At the ML-r2SCAN meta-GGA level, SrGeRuO6 (P-31c, no. 163) shows a hole mass of 5 m_e. According to ML-r2SCAN meta-GGA, YSr2AsO6 (P1, no. 1) has a hole mass of 5 m_e. At the ML-r2SCAN+U level, V7Ga8MgO24 (P-3m1, no. 164) shows a hole mass of 8 m_e. At the ML-r2SCAN+rVV10 level, MgEuCs2As2 (P-1, no. 2) shows a hole mass of 16 m_e. According to ML-r2SCAN meta-GGA, NbPrSr2O6 (P21/c, no. 14) has a hole mass of 5 m_e. According to ML-r2SCAN+rVV10, InYBa3Se6 (R-3c, no. 167) has a hole mass of 1.5 m_e. According to ML-r2SCAN+rVV10, darapskite (Na3(NO3)(SO4)·H2O) has a hole mass of 21 m_e. At the ML-r2SCAN+rVV10 level, C9H12N2O7S (P-1) shows a hole mass of 12 m_e. At the ML-r2SCAN meta-GGA level, Cr2InNaO8 (C2/m, no. 12) shows a hole mass of 2.7 m_e. According to ML-r2SCAN+rVV10, YCeO2Br2 (P4mm, no. 99) has a hole mass of 42 m_e. According to ML-r2SCAN+rVV10, Sn4B2IrF11 (P1, no. 1) has a hole mass of 4 m_e. At the ML-r2SCAN+rVV10 level, BaCuAu3SeS2 (P21) shows a hole mass of 0.8 m_e. According to ML-r2SCAN+rVV10, Cs5Nb2S4Cl9 (Immm) has a hole mass of 4 m_e. At the ML-r2SCAN+rVV10 level, PaLiSb2 (R-3m, no. 166) shows a hole mass of 1.0 m_e. According to ML-r2SCAN meta-GGA, Ti3Y4O12 (P-1, no. 2) has a hole mass of 6 m_e. According to ML-r2SCAN meta-GGA, GaCr3Se5 (C2/m) has a hole mass of 1.1 m_e. At the ML-r2SCAN+rVV10 level, HfOSe (Pnma, no. 62) shows a hole mass of 0.7 m_e. According to ML-r2SCAN+rVV10, C19H20Ru (P-1, no. 2) has a hole mass of 18 m_e. According to ML-r2SCAN meta-GGA, Al4CaSi2O11 (Cc, no. 9) has a hole mass of 8 m_e. According to ML-r2SCAN+rVV10, TaPdBaKO6 (F-43m, no. 216) has a hole mass of 2.7 m_e. At the ML-r2SCAN+rVV10 level, GeLa4Se7 (P-3m1, no. 164) shows a hole mass of 1.2 m_e. According to ML-r2SCAN meta-GGA, Mo3Cs2O10 (I41/acd, no. 142) has a hole mass of 16 m_e. At the ML-r2SCAN+rVV10 level, PaSr2Rb3Te6 (C2/m, no. 12) shows a hole mass of 2.1 m_e. At the ML-r2SCAN+U level, Hf2NiCsF11 (C2/m, no. 12) shows a hole mass of 32 m_e. At the ML-r2SCAN+rVV10 level, CdBaCs2As2 (P-4m2, no. 115) shows a hole mass of 0.8 m_e. According to ML-r2SCAN+U, Cr6PbO11 (Cc, no. 9) has a hole mass of 10 m_e. At the ML-r2SCAN+rVV10 level, GeSb2Se7 (Cc, no. 9) shows a hole mass of 1.7 m_e. According to ML-r2SCAN+rVV10, Ga3Te4I (Pmn21, no. 31) has a hole mass of 0.8 m_e. At the ML-r2SCAN+U level, Mn2Ba3O7 (I4/mmm, no. 139) shows a hole mass of 2.5 m_e. According to ML-r2SCAN+rVV10, Cd5Te4S (P3m1, no. 156) has a hole mass of 0.7 m_e. At the ML-r2SCAN+rVV10 level, Si11F14Ag2I3NO2 (P-1) shows a hole mass of 2.3 m_e. According to ML-r2SCAN+rVV10, Sn3PtS8 (R-3m, no. 166) has a hole mass of 1.2 m_e.